Calculated results with some random noise added

approximate DFT-HSE06 run on sapphire (alumina), C_O–Zr_Al finished: association energy (> 0 is attractive) for C_O[+2] + Zr_Al[+1] → (C_O–Zr_Al)[+3] = -0.25 eV